# Estimates from a network trained on simulations for real and hypothetical materials

Task: estimate the ML-r²SCAN+rVV10 result for the (10-10) surface of Er2NiAs2 (P63mc).
Answer: E_vac − EF 3.98 eV

Task: estimate the ML-HSE06 result for CaLa2RuO6 (P21/c).
Answer: estimated Eg 1.86 eV